Surrogate-model predictions

formula	space group	system	functional	result
quartz-type GeO2	-	first-neighbour pair formed by Y on the Ge sublattice and substitutional Ca on the Ge site	ML-estimated HSE06	binding energy (Fermi level at the conduction band's bottom) -1.18 eV
silicon	-	Ge on the Si sublattice and Pd occupying one Si site on neighbouring sites	ML-estimated HSE06	binding energy (positive if they attract) (Ge_Si(0) + Pd_Si(+2) → Ge_Si–Pd_Si(+2)) 0.04 eV
polar orthorhombic HfO2	-	complex of a lithium atom occupying a hafnium site and a hydrogen atom at an interstitial site	estimated HSE06	binding energy (positive if they attract) (Li_Hf(-3) + H_i(-1) → Li_Hf–H_i(-4)) -0.02 eV
h-BN	P63/mmc	complex of N on the B sublattice and substitutional As on the N site at nearest-neighbour separation	ML-HSE06	charge-neutral pair binding energy 2.45 eV
anatase (TiO2)	-	interstitial Be atom and C at an interstitial site side by side	ML-predicted HSE06	binding energy associated with Be_i(+2) + C_i(-1) + e⁻ → Be_i–C_i(0) 0.68 eV
crystalline InGaZnO4, with Ga and Zn ordered in rows	-	vacancy on the Ga sublattice in the first coordination shell of B substituting for Ga	ML-HSE06	pair binding energy at total charge -2 0.53 eV
α-quartz SiO2	-	Mg_Si-Cu_i complex	estimated HSE06	binding energy (positive if they attract) (Mg_Si(-1) + Cu_i(+1) → Mg_Si–Cu_i(0)) 2.7 eV
sapphire (Al2O3)	-	complex of Hf replacing an Al atom and Se substituting for O	ML-predicted HSE06	charge-neutral pair binding energy 0.43 eV
rutile SnO2	-	C replacing an O atom paired with substitutional Ga on the Sn sublattice	ML-HSE06	charge-neutral pair binding energy 3.69 eV
diamond	-	nearest-neighbor pair of an extra, interstitial F atom and an extra, interstitial Cu atom	ML-HSE06	neutral complex dissociation energy 5.12 eV
wurtzite AlN	P63mc	Ta occupying one Al site paired with one N atom in an interstitial position at nearest-neighbour distance	ML-estimated HSE06	association energy for Ta_Al(+2) + N_i(+1) → Ta_Al–N_i(+3) -1.34 eV
3C-SiC	F-43m	nitrogen at a carbon site paired with antimony replacing a silicon atom	surrogate HSE06	equilibrium binding energy at the valence band's top -0.76 eV